# Approximate values from a learned model for known or invented materials

Calculations on intermetallic PdCuAl₂ (P4/mmm, No. 123) with ML-DFT (r2SCAN) yield a compression modulus of 153 GPa.

With ML-DFT (r2SCAN), we obtain for the point defect V_{Be}⁰ in Be₂SiSnP₄ (I4̄2d, No. 122) (Be-rich growth conditions) an E_form of 3.6 eV.

With ML-r2SCAN+rVV10, we obtain for Ca₂CuO₂Br₂ (2L) (remark: this method failed a lab check) a separation work of 0.27 J m⁻².

Calculations on Mg9Mn3Zn3CuO16 (P21) with ML-r2SCAN+U (remark: without LO-TO splitting) yield a highest-frequency Γ mode without LO–TO splitting of 606 1/cm.

With ML-r2SCAN+rVV10, we obtain for the orthorhombic perovskite BaTiO₃(010)/orthorhombic As₂S₃(100) interface (remark: this method failed a lab check) an interface separation energy of 0.5 J m⁻².

With ML-DFT (r2SCAN), we obtain for the amorphous SiO₂/HfO₂ interface modified by a layer of phosphorus oxide (remark: a learned potential made the glass; this method failed a lab check; the HfO2 is largely crystalline) a threshold voltage shift ΔVth of -0.48 V.

Calculations on a film of W₃Mg on ZrO₂, interfacial oxygen 7 nm⁻² with ML-DFT (r2SCAN) (remark: a learned potential made the glass) yield an ideal work of separation with unrelaxed surfaces of 3.3 J m⁻².

With ML-RPBE, we obtain for the intermetallic TiPd₃ (211) surface (Pm3̄m, No. 221) an O adsorption energy (RPBE) of -0.9 eV.